Surrogate-model predictions

crystal  symmetry  case  method  remark  result
WS2  -  Sn interstitial in charge state +1, bulk 2H  estimated HSE06  -  migration energy 1.31 eV
bixbyite In2O3  -  Ag on In's site next to Te on O's site  ML-predicted HSE06  -  charge-conserving binding energy for Ag_In(+1) + Te_O(+4) → Ag_In–Te_O(+5) 3.63 eV
4H-SiC  P63mc  Sn on C's site next to interstitial H  surrogate HSE06  -  binding energy of the complex formed via Sn_C(0) + H_i(-1) → Sn_C–H_i(-1) 0.28 eV
β-Ga2O3  C2/m  C on O's site next to Mo on Ga's site  surrogate HSE06  shallow levels aren't counted  thermodynamic charge transition level (+3/+2) from the valence band 1.76 eV
wurtzite AlN  P63mc  nearest-neighbor pair of Zr substituting for Al and Mn on the Al site  estimated HSE06  -  binding energy (attraction positive) for Mn_Al(0) + Zr_Al(+1) → Mn_Al–Zr_Al(+1) 0.22 eV
cubic GaAs  -  first-neighbour pair formed by the Ga-on-As substitution and C occupying one As site  estimated HSE06  shallow levels aren't counted  ε(-1/-2) referenced to the valence band edge 0.78 eV
BAs  F-43m  interstitial Pd diffusion, zinc-blende, charge +2  ML-estimated r2SCAN  -  energy barrier for diffusion (excluding formation) 1.62 eV
alpha-Al2O3  -  Be_Al-C_Al pair  ML-predicted HSE06  shallow levels aren't counted  transition level above valence band (+3/+2) 0.04 eV
Si  -  Cl(i) carrying total charge -1, diamond-cubic  ML-estimated r2SCAN  -  migration barrier 1.14 eV
crystalline InGaZnO4, with Ga and Zn ordered in rows  -  Ti occupying one Zn site as a nearest neighbour of Zn occupying one O site  ML-predicted HSE06  -  binding energy (positive if they attract) (Ti_Zn(+2) + Zn_O(0) → Ti_Zn–Zn_O(+2)) 0.56 eV
alpha-GaN  -  Y occupying one Ga site with Ca on the Ga sublattice as its nearest neighbour  ML-estimated HSE06  shallow levels aren't counted  thermodynamic +1/0 level above the valence band 0.11 eV
HfO2  Pca21  Al_Hf-N_i complex  ML-HSE06  -  binding energy (positive if they attract) (Al_Hf(-1) + N_i(0) → Al_Hf–N_i(-1)) 0.58 eV
hexagonal La2O3  -  1NN complex of Y substituting for La with the Mg_La substitutional defect  estimated HSE06  shallow levels aren't counted  (+1/-1) level measured from the valence band maximum 0.82 eV
α-quartz SiO2  -  nearest-neighbour pair of substitutional I on the O site and the Zn_Si substitutional defect  estimated HSE06  -  complex binding energy, I_O(+1) + Zn_Si(0) → I_O–Zn_Si(+1) 4.11 eV
bulk 2H-WSe2  -  Mg_W-Co_i pair  ML-predicted HSE06  -  energy released by the reaction Mg_W(-3) + Co_i(+1) → Mg_W–Co_i(-2) 1.49 eV
ZnS  F-43m  vacancy-mediated Ga diffusion, zinc-blende, on S's site, paired with a vacancy of S, charge +3  ML-estimated r2SCAN  -  migration enthalpy 1.88 eV
diamond-cubic Ge  -  In replacing a Ge atom paired with a Zn atom occupying a Ge site  ML-predicted HSE06  -  pair binding energy (In_Ge(-1) + Zn_Ge(-2) → In_Ge–Zn_Ge(-3)) -0.88 eV
bulk 2H-MoS2  -  Ge at a site normally held by Mo with Nb on the Mo sublattice as its nearest neighbour  ML-HSE06  -  binding energy of the complex formed via Ge_Mo(0) + Nb_Mo(-1) → Ge_Mo–Nb_Mo(-1) -0.07 eV
tetragonal SrTiO3  -  chlorine atom occupying an oxygen site paired with a V_O vacancy  ML-HSE06  -  pair binding energy for a Fermi level at the host's own trapped hole's level 0.02 eV
zinc-blende GaP  -  nearest-neighbour pair of the C interstitial and the Se_P substitutional defect  estimated HSE06  -  binding energy associated with Se_P(+1) + C_i(+1) → Se_P–C_i(+2) -0.4 eV
zircon-type ZrSiO4  -  Se_O-V_O complex  ML-predicted HSE06  -  fixed-charge binding energy for Se_O(0) + v_O(-2) → Se_O–v_O(-2) 0.88 eV
rutile (TiO2)  -  Sn atom occupying a Ti site beside a Nb atom occupying a Ti site  ML-predicted HSE06  -  binding energy associated with Nb_Ti(0) + Sn_Ti(0) → Nb_Ti–Sn_Ti(0) -0.07 eV
wurtzite BeO  -  Fe at a Be site paired with Sr in place of one Be atom  ML-estimated HSE06  -  binding energy (positive if they attract) (Fe_Be(+1) + Sr_Be(0) → Fe_Be–Sr_Be(+1)) 0.3 eV
HfZrO4  Pc  Si on Hf's site next to interstitial Fe, an ordered alloy  estimated HSE06  -  binding energy for all-neutral constituents 1 eV
GeO2  -  Be on Ge moving with a neighbouring V_Ge with charge -6, rutile  estimated r2SCAN  -  migration energy 2.28 eV
AlAs  F-43m  interstitial P diffusion, zinc-blende, charge +1  ML-predicted r2SCAN  -  long-range migration barrier 0.72 eV
ZnSe  -  Mo interstitial in charge state +2, zinc-blende  ML-HSE06  -  diffusion barrier 1.03 eV
bixbyite Y2O3  -  Cd on interstitial sites with charge 0  estimated r2SCAN  -  migration energy 0.65 eV
YF3  -  0 state of the interstitial Sn atom, orthorhombic  ML-r2SCAN  -  activation energy for migration 0.74 eV
hafnon, HfSiO4  -  nearest-neighbor pair of a La atom occupying a Si site and Ba on the Hf site  ML-predicted HSE06  shallow levels aren't counted  ε(+1/0) above the valence band maximum 1.23 eV
CaF2  -  +1 state of Ga interstitial, fluorite-type  estimated HSE06  -  kinetic barrier to long-range diffusion 1.21 eV
wurtzite ZnO  -  La substituting for Zn adjacent to a single Mo atom replacing Zn  ML-predicted HSE06  shallow levels aren't counted  thermodynamic +2/+1 level above the valence band 2.28 eV